# Values estimated by a neural network for real and hypothetical materials

When Mg(Ga) in GaAlP₂ in P-4m2 (at the defect's most favorable μ limit) is calculated with ML-r2SCAN with HSE06 band edges (remark: further charges may be stable), the defect formation energy at the valence band maximum (q = +1) is 2.14 eV.
We ran ML-r2SCAN with HSE06 band edges on Sm(Ca) in Ba₄CaO₅ in I4/m (at the defect's most favorable μ limit) (remark: further charges may be stable) and found that its defect formation energy at the valence band maximum (q = +1) is -3.60 eV.
When C(Sb) in Ba₅Sb₄ in Cmce (at the defect's most favorable μ limit) is calculated with ML-r2SCAN+rVV10 with HSE06 band edges (remark: further charges may be stable), the defect formation energy at the valence band maximum (q = +1) is 3.78 eV.
When F(Se) in CuNd₂AsSe₂ in I-4m2 (at the defect's most favorable μ limit) is calculated with ML-r2SCAN with HSE06 band edges (remark: further charges may be stable), the defect formation energy at the valence band maximum (q = +1) is 1.00 eV.